Neural-network predictions for materials that may not exist:

Q: What does ML-r2SCAN give for Sr3Ta2O7 in I4/mmm?
A: The bulk elastic modulus is 163 GPa.

Q: What does ML-r2SCAN give for La3BiS6 in R-3?
A: The hole effective mass m_h* is 2.04 mₑ.

Q: What does ML-r2SCAN give for Sc2CuHgO6 in P2_1/c?
A: The α_V/3 at 300 K is 9.2 10⁻⁶/K.

Task: estimate the ML-r2SCAN+rVV10 result for amorphous Sn42S38As20 oxide (remark: a learned potential made the glass).
Answer: Young's modulus (Y) 61 GPa

Task: estimate the ML-r2SCAN result for Hf12Pd13Pt2Rh3 in Pm.
Answer: intraband plasma frequency 2.78 eV

Task: estimate the ML-r2SCAN with HSE06 band edges result for the point defect Ti_{O} in SnGeO4 in I4_1md (in the growth that favours it most) (remark: further charges may be stable).
Answer: midgap formation energy 1.90 eV

Task: estimate the ML-r2SCAN+rVV10 result for a (02-21) slab of Be4Zn3CdHg8Se16 in P3_2.
Answer: ionization potential (IP) 5.77 eV

Q: What does ML-r2SCAN give for an isolated Th solute atom in fcc metallic silver?
A: The solution energy referenced to the solute's elemental chemical potential is 0.49 eV.

Task: estimate the ML-r2SCAN result for Sr3Ni4Ga4 in I-43m.
Answer: plasma energy ħω_p (r2SCAN) 2.64 eV

Q: What does ML-r2SCAN+D3 give for Se-S-Te-As-Ge glass (25 at.% S, 24 at.% Te, 16 at.% As and 8 at.% Ge, balance Se) (remark: a learned potential made the glass)?
A: The ΔE_f is -0.03 eV atom⁻¹.

Q: What does ML-HSE06 give for Ra4Ag2As2OS in P-3m1?
A: The estimated band gap is 0.99 eV.

Task: estimate the ML-r2SCAN result for dibarium titanate in P422 (remark: without LO-TO splitting).
Answer: highest optical phonon frequency at Γ 741 cm-1